Surrogate-model predictions

NaTl-type LiGa(111) on a hexagonal LaCu₂(101̄0) substrate / surrogate r²SCAN+rVV10 / work of separation: 1.84 J/m²
tetragonal V₃B₂(100) on an orthorhombic SrN₆(001) substrate / surrogate r²SCAN+rVV10 (remark: this method failed a lab check: work of separation) / work of separation: 2.49 J/m²
hexagonal magnesium(0001) on a hexagonal NbAu₂(101̄0) substrate / surrogate r²SCAN+rVV10 / work of separation: 2.73 J/m²
β′-TaRu(110) on a tetragonal Ir₃Si(110) substrate / surrogate r²SCAN+rVV10 / work of separation: 6.65 J/m²